AmCs$_{2}$F$_{4}$O$_{2}$ (C2/m, No. 12) was studied in ML-r²SCAN shifted to the HSE06 gap, where its predicted blueshift of the absorption onset from the bandgap equals 0.93 eV.
BaInPtSi (R3m, No. 160) was studied in ML-r2SCAN, where its visible light transmittance of a 10 nm film equals 45 %.
Within ML-r²SCAN+rVV10 with HSE06 band edges, hydrogen in an interstitial position in La$_{2}$MgTe$_{5}$Zn (Cmc2$_{1}$, No. 36) (at the allowed chemical potentials that minimize its formation energy) (remark: further charges may be stable) is found to have a formation energy in the +1 charge state with the Fermi level at the valence band maximum of 1.1 eV.
CoCr$_{3}$Fe$_{2}$Ga$_{6}$Ru$_{24}$ (P$\bar{3}$m1, No. 164) was studied in ML-r2SCAN, where its atomization energy per atom with SOC equals 5.2 eV per atom.
Ag$_{2}$CrS$_{4}$Tm (Imma, No. 74) was studied in ML-r2SCAN, where its n-type DOS effective mass equals 2.1 m0.
CH$_{7}$CoN$_{9}$ (C2/c, No. 15) was studied in ML-r²SCAN+rVV10 shifted to the HSE06 gap, where its real part of the complex refractive index at 589 nm equals 1.9.
Within ML-r2SCAN, Nb$_{2}$Pd$_{3}$Si (P6$_{3}$/mmc, No. 194) is found to have a universal anisotropy index A^U of 0.11.
NbZn2Ge (Cmcm) was studied in ML-r2SCAN, where its reflectance (λ = 550 nm) equals 50 %.
GeRh$_{2}$Y (I4/mmm, No. 139) was studied in ML-r2SCAN, where its elastic modulus c$_{33}$ equals 225 GPa.
Within ML-r²SCAN and r²SCAN+rVV10, AuNa$_{3}$O (Pm$\bar{3}$m, No. 221) is found to have an ionic dielectric constant ε$_{ion}$ of 7.
CeO$_{2}$ (P4$_{2}$/mnm, No. 136) was studied in ML-r2SCAN, where its crystal binding energy relative to isolated atoms equals 6.8 eV per atom.
CLa$_{3}$O$_{2}$ (Fddd, No. 70) was studied in ML-r2SCAN, where its visible light transmittance of a 10 nm film equals 68 %.